Predictions of a model fitted to DFT for possibly hypothetical materials:

ML-r²SCAN+rVV10 run on NbGe2Mo2S6Cl10 [C2/m] finished: phonon band center = 222 cm⁻¹